Predictions of a model fitted to DFT.

Pb(001) on Y2Si2O7(110) (thortveitite structure) | ML-r2SCAN+rVV10 with HSE06 band edges | Φ_Bn 2.58 eV
NiAl(110) on CaWO4(001) (scheelite structure) | ML-r2SCAN+rVV10 with HSE06 band edges | Φ_Bn 1.07 eV
RuAl (110)/rutile-type SiO₂ (100) stack | ML-r2SCAN+rVV10 with HSE06 band edges | Φ_Bn 2.64 eV
Mo (110)/LaGaO₃ (120) stack | ML-r2SCAN+rVV10 with HSE06 band edges | Φ_Bn 1.95 eV
CuAu (101)/CaMoO₄ (112) stack | ML-r2SCAN+rVV10 with HSE06 band edges | Φ_Bn 0.97 eV
Nb (110)/SrO-terminated SrTiO₃ (001) stack | ML-r2SCAN+rVV10 with HSE06 band edges | Φ_Bn -0.01 eV
Na (110)/CaCO₃ (10−14) stack | ML-r2SCAN+rVV10 with HSE06 band edges | Φ_Bn 1.92 eV
Pd(111) on Ta3N5(011) (pseudobrookite structure) | ML-r2SCAN+rVV10 with HSE06 band edges | Φ_Bn 0.52 eV
Ir (111)/Ca-terminated CaSnO₃ (010) stack | ML-r2SCAN+rVV10 with HSE06 band edges | Φ_Bn 1.00 eV
Al₃Sc (111)/SrMoO₄ (112) stack | ML-r2SCAN+rVV10 with HSE06 band edges | Φ_Bn 0.67 eV
Pd (001)/NaCl (110) stack | ML-r2SCAN+rVV10 with HSE06 band edges | Φ_Bn 2.86 eV
Pb(111) on C(111) (diamond structure) | ML-r2SCAN+rVV10 with HSE06 band edges | Φ_Bn 3.77 eV
Cu(111) on TiO2(110) (rutile structure) | ML-r2SCAN+rVV10 with HSE06 band edges | Φ_Bn 0.49 eV
CuZn (110)/InTaO₄ (−111) stack | ML-r2SCAN+rVV10 with HSE06 band edges | Φ_Bn 1.96 eV
Ce(001) on KBr(001) (rock salt structure) | ML-r2SCAN+rVV10 with HSE06 band edges | Φ_Bn 0.96 eV
Tl (0001)/BaO-terminated BaTiO₃ (001) stack | ML-r2SCAN+rVV10 with HSE06 band edges | Φ_Bn 1.47 eV